Estimated by a model fitted to DFT

| crystal | theory | remark | result |
|---|---|---|---|
| marcasite-type OsSb2(010) on top of hexagonal MoSe2(0001) | ML-r2SCAN+rVV10 | - | work per unit area to separate the interface into two free surfaces 0.3 J m⁻² |
| bcc Li(110) on top of orthorhombic SrSn(010) | ML-r2SCAN+rVV10 | - | work per unit area to separate the interface into two free surfaces 0.7 J m⁻² |
| Rh(111) on top of diamond-structured C(110) | ML-r2SCAN+rVV10 | this method failed its lab check | reversible work per unit area to separate the interface into two free surfaces 5 J m⁻² |
| Pm-3n V3Sn(100) on Fm-3m ScN(100) | ML-r2SCAN+rVV10 | this method failed a lab check: work of separation | work per unit area to separate the interface into two free surfaces 2.3 J m⁻² |
| Pm-3m TbMg(110) on I-42m Cu2ZnGeS4(001) | ML-r2SCAN+rVV10 | this method failed a lab check: work of separation | work per unit area to separate the interface into two free surfaces 2.5 J m⁻² |
| tetragonal TaO2(110) on top of zircon-type ZrSiO4(110) | ML-r2SCAN+rVV10 | this method failed a lab check: work of separation | work per unit area to separate the interface into two free surfaces 1.2 J m⁻² |
| monoclinic TiS3(101) on top of monoclinic HfS3(001) | ML-r2SCAN+rVV10 | - | work per unit area to separate the interface into two free surfaces 0.3 J m⁻² |
| tetragonal SnF4(001) on top of tetragonal Ba2ZrO4(001) | ML-r2SCAN+rVV10 | - | work per unit area to separate the interface into two free surfaces 0.4 J m⁻² |
| α2-Ti3Al(10-10) on top of B2 HoMg(100) | ML-r2SCAN+rVV10 | - | work per unit area to separate the interface into two free surfaces 2.7 J m⁻² |
| tetragonal Ba2Nb5O9(001) on top of tetragonal Zr3Te(100) | ML-r2SCAN+rVV10 | - | work per unit area to separate the interface into two free surfaces 2.2 J m⁻² |
| tetragonal HfSiS(001) on top of tetragonal TeO2(100) | ML-r2SCAN+rVV10 | this method failed a lab check: work of separation | work per unit area to separate the interface into two free surfaces 0.2 J m⁻² |
| orthorhombic InI(001) on top of hexagonal BaAgSb(10-12) | ML-r2SCAN+rVV10 | - | work per unit area to separate the interface into two free surfaces 0.8 J m⁻² |